Calculated results with some random noise added

At the approximate hybrid DFT (HSE06) level, O_{i} in low quartz (SiO2) shows a transition level ε(-/2-) measured from the VBM of 4.72 eV.